# Machine-learning estimates for real and hypothetical materials

1. AgNbRb2S4 (Fddd), Ti_Nb center, defect formation energy minimized over growth conditions: ML-r2SCAN+rVV10 with HSE06 band edges (remark: further charges may be stable) E_form (EF at midgap) 0.19 eV
2. alpha-P4S7: ML-DD-r2SCANH predicted band-gap energy 3.88 eV
3. AgRhTe4 (P2/c), neutral v_Ag center, Ag-rich conditions: ML-r2SCAN+rVV10 E_f 0.38 eV
4. AlK4Se3 (C2/m), neutral v_Se center, Se-rich conditions: ML-r2SCAN+rVV10 E_f 4.11 eV
5. Ag2K2SnTe4 (P2/c): ML-r2SCAN+rVV10 effective mass of holes 0.66 m₀
6. Cu6O8Sr5 (100) (Im-3m): ML-r²SCAN γ_surf 0.83 J/m^2
7. Au3Ni4Si20 (Pm-3n): ML-r2SCAN, quasi-harmonic to first order mean linear thermal expansion coefficient at 300 K from r2SCAN 8.7 ×10⁻⁶ K⁻¹
8. antimony-tellurium-selenium glass (45 at.% Sb, 22 at.% Te and 33 at.% Se): ML-r2SCAN+rVV10 (remark: a learned potential made the glass) formation energy per atom -0.09 eV/atom
9. amorphous Sb70Al30 oxynitride with 16% N: ML-HSE06 (remark: a learned potential made the glass) predicted band gap including tail states 3.07 eV
10. B7Mn4Nb3 (Cmcm): ML-r²SCAN (remark: without LO-TO splitting) highest-frequency Γ mode without LO–TO splitting 778 1/cm
11. LuZnPO (R-3m): ML-r²SCAN bulk modulus 114 GPa
12. RbPdH2 (Cmcm), (010) surface: ML-RPBE H adsorption energy (RPBE) 0.27 eV
13. As4IO6Tl (P6/mmm), Tl_i center, defect formation energy minimized over growth conditions: ML-r2SCAN with HSE06 band edges (remark: further charges may be stable) E_form (EF at midgap) 2.15 eV
14. Au3C on amorphous ZrO2: ML-r²SCAN (remark: a learned potential made the glass) W_sep (unrelaxed) 0.94 J/m^2
15. BiSSb (001) (P4/nmm): ML-r2SCAN+rVV10 WF 4.44 eV
16. RhSi3 (R-3m): ML-r²SCAN predicted band-gap energy 0.00 eV
17. O4SiSn2 (P2_12_12_1): ML-r²SCAN effective mass of electrons 1.08 m₀
18. LaCoF5 (C2/c): ML-r2SCAN+U bulk modulus 82 GPa
19. ordered Cs0.5Li1.5AgSb (Cmcm, #63), substitutional Dy on the Ag site: ML-r2SCAN+rVV10 with HSE06 band edges (remark: further charges may be stable; 4f levels left out) E(0/-) - E_VBM 1.23 eV
20. BaPtAs2O7 (P-1), (100) surface, from the bulk band edges: ML-HSE06 ionization potential (IP) 6.32 eV
21. Er2H6Pd (105) (I4/mmm): ML-r²SCAN WF 3.29 eV
22. NbNi6Te6Y5Zn (100) (I4/m): ML-r²SCAN WF 3.58 eV
23. two-layer CdSeO3(H2O): ML-r2SCAN+rVV10 (remark: this method failed a lab check) work of separation 0.256 J/m^2
24. Ag4Ca2Y (Immm), Ag vacancy hopping, path: the easiest: ML-r2SCAN on a learned potential's paths migration energy ΔEm 0.50 eV